Rough figures, taken from calculations and perturbed at random

crystal  symmetry  system  theory  result
HfZrO4  Pc  Sc on the Hf site, an ordered alloy  approximate HSE06  ε(0/-1) measured down from the conduction band edge 4.68 eV
bixbyite In2O3  Ia-3  nearest-neighbor pair of Ge in place of one In atom and Ga at an In site  approximate HSE06  neutral binding energy -0.15 eV